According to ML-DFT (r2SCAN), an Ir3Cd gate on Al2O3 (remark: a learned potential made the glass) has a unrelaxed work of separation of 1.05 J/m².

According to ML-DFT (r2SCAN), a neutral Np vacancy in GeNp4Se8 [I-4m2] (Np-rich) has a formation energy of 4.47 eV.

According to ML-DFT (r2SCAN), a neutral vacancy on the selenium sublattice (V_Se) in orthorhombic scandium(III) selenide (Sc2Se3) [Fddd] (under selenium-rich conditions) has a formation energy of 3.77 eV.

At the ML-DFT (r2SCAN) level, BeSiAsP [Pmm2] (temperature: 300) shows a mean lattice thermal conductivity with one isotope of each element at 300 K by the Boltzmann equation in r2SCAN of 126 W/(m K).

At the ML-DFT (r2SCAN) level, monoclinic Sr2Pt6SnSi [C2/m] shows a shear modulus of 38.0 GPa.

According to ML-DFT (r2SCAN), Fe–B–P glass (39 at.% Fe, 25 at.% B and 36 at.% P) (remark: a learned potential made the glass) has a formation energy of -0.03 eV/atom.

According to ML-r2SCAN+rVV10 with HSE06 band edges, stannite Cu2CdGeTe4(001) with a rhombohedral KLaO2(0001) overlayer has a valence offset (film less substrate) of -0.23 eV.

At the ML-r2SCAN+U and HSE06 level, monoclinic Zn3FeB6O13 [Cm] shows a static dielectric constant of 8.0.